Rough figures, taken from calculations and perturbed at random

alpha-Al2O3, O interstitial beside an O atom at an interstitial site
functional: approximate HSE06
+1/0 charge-state transition energy above the VBM: 1.19 eV